- GeRuAl₅ (P4/mmm): ML-r2SCAN formation enthalpy -0.3 eV atom⁻¹
- ZrIn₃Ga₃BiF₁₄ (P-1): ML-r2SCAN formation enthalpy -2.6 eV atom⁻¹
- CaLaIrCu (Amm2): ML-r2SCAN formation enthalpy -0.4 eV atom⁻¹
- ScCu₇ (R-3m): ML-r2SCAN formation enthalpy -0.1 eV atom⁻¹
- Ta₁₁Ti₁₄Nb₅Al₂₁Mo₇ (Amm2): ML-r2SCAN formation enthalpy -0.4 eV atom⁻¹
- Al2In3Ga2 (Pmm2): ML-r2SCAN formation enthalpy 0.1 eV atom⁻¹
- Nb₃SCl₃Br₄ (P3m1): ML-rev-vdW-DF2 formation enthalpy -1.2 eV atom⁻¹
- Hf₃Sr₂Sb₃ (P6₃/mcm): ML-r2SCAN formation enthalpy -0.7 eV atom⁻¹
- Ca₅Y₃Mn₃Cr₅O₂₄ (P1): ML-r2SCAN+U formation enthalpy -2.9 eV atom⁻¹
- Na2TeBr6 (P312): ML-r2SCAN+rVV10 formation enthalpy -1.0 eV atom⁻¹
- Ag3PO4 (Cmmm): ML-r2SCAN formation enthalpy -1.2 eV atom⁻¹
- YZrPd₂ (P4/mmm): ML-r2SCAN formation enthalpy -0.7 eV atom⁻¹